Properties predicted by machine learning for known or invented materials (not calculations).

MnFeBi3S7 (P1), at 300 K / ML-r²SCAN / lattice contribution to thermal conductivity in the isotopically pure limit: 0.84 W/(m·K)
Tb4O7 (P-1) / ML-r2SCAN+U+rVV10 / bulk modulus B: 153 GPa
Sc5Fe5Rh2 (Pmma) / ML-r²SCAN / plasma energy: 2.47 eV
a-ZrO2–largely disordered Re3Y interface / ML-r²SCAN (remark: a learned potential made the glass; this method failed a lab check) / gate electrode EWF: 3.61 eV
CaNi2As2 (I4/mmm) / ML-r²SCAN / heat of formation: -0.72 eV/atom
In0.8125Al0.125Ga0.0625As/AlGaSb (93.75% Al) interface (substrate: In0.875Al0.125As(001)) / ML-HSE06 with spin–orbit coupling (remark: this method failed a lab check) / ΔEc (Al0.9375Ga0.0625Sb relative to In0.8125Al0.125Ga0.0625As): 1.13 eV
Zr2MnPt (P4/mmm), Mn and Zr on each other's sites, charge: 0 / ML-r²SCAN / total energy change on exchanging the positions of two nearby atoms: 0.92 eV
(001)-oriented Li6MnNi2Pd3 surface (Pmmn) / ML-r²SCAN / vacuum work function: 3.04 eV
(103)-oriented VTh2Si surface (I4/mmm) / ML-r²SCAN / surface energy: 1.31 J/m²
Te dissolved in Al at 750 K / ML-r²SCAN / grain-boundary segregation free energy ΔG_seg: -1.07 eV
C4H7N3O2 (P2_1/c) / ML-r²SCAN / hole effective mass: 6.9 mₑ
(0001)-oriented MgSnF6 surface (R-3), from the bulk band edges / ML-HSE / valence band maximum below the vacuum level: 12.06 eV
a-Si-Na-Ge-Bi-O (cation ratio Si:Na:Ge:Bi = 49:27:19:5) / ML-r²SCAN (remark: a learned potential made the glass) / static k value: 6.20
amorphous La-doped Ta2O5 (24 cation % La) / ML-r2SCAN+rVV10 (remark: a learned potential made the glass) / formation energy per atom: -3.23 eV/atom
Se2BaMnO6 (Cc) / ML-HSE / predicted electronic band gap: 4.57 eV
(101)-oriented Cs2MgSi4Te8 surface (I-42m), from the bulk band edges / ML-r²SCAN / valence band maximum below the vacuum level: 4.99 eV
ML MoSSe (S side down)/WSi2(110) interface / ML-r2SCAN+rVV10 with HSE06 band edges (remark: this method failed a lab check) / electron Schottky barrier: 0.44 eV
amorphous BaPdO3 on Ge / ML-r2SCAN with hybrid band edges (remark: a learned potential made the glass; this method failed a lab check) / ΔEc (BaPdO3 relative to Ge): 1.43 eV
(110)-oriented Mn23Cu6Se4 surface (Cm) / ML-r2SCAN+rVV10 / surface energy: 1.25 J/m²
Sr3La(BO3)3 (R-3) / ML-r²SCAN / ε_inf: 3.05
Ba2Pt4InSn (P-3m1) / ML-r2SCAN, quasi-harmonic to first order / average linear CTE at room temperature (r2SCAN): 12.8 ppm/°C
Na4MgTeO6 (C2) / ML-r²SCAN / εs: 8.0
Hf2Te3 (C2/c) / ML-r2SCAN+rVV10 / plasma energy: 2.72 eV
LiFeO2 (P63/mmc), at 300 K / ML-r2SCAN+U / lattice contribution to thermal conductivity in the isotopically pure limit: 7.5 W/(m·K)
In0.3125Ga0.6875As0.375Sb0.625/In0.4375Al0.5625As on ZnTe(110) / ML-HSE06 with spin–orbit coupling (remark: this method failed a lab check) / ΔEc (In0.4375Al0.5625As relative to In0.3125Ga0.6875As0.375Sb0.625): 0.02 eV
Yb3Si5/CdZnTe2(001) Schottky contact / ML-r²SCAN / interface energy: 0.08 J/m²
HfTi2Ge (Cmcm) / ML-r²SCAN / bulk resistivity at room temperature: 44.2 μΩ-cm
K3BAs2 (C2/c), K vacancy, in the growth that favours it most / ML-r2SCAN+rVV10 with HSE06 band edges (remark: further charges may be stable) / defect formation energy with EF halfway between the VBM and CBM: 0.89 eV
Y2BiThO4 (P4/mmm) / ML-r²SCAN / plasma energy: 4.23 eV
hexagonal LaSeF(10-10)/trirutile-type MgTa2O6(100) junction / ML-r2SCAN+rVV10 with HSE06 band edges / ΔEv (LaSeF relative to MgTa2O6): 2.41 eV
W7Si3 (P4/nmm), (001) surface / ML-r²SCAN / surface energy: 2.24 J/m²
amorphous Si69Al27La4 oxide / ML-HSE (remark: a learned potential made the glass) / predicted band gap including tail states: 5.79 eV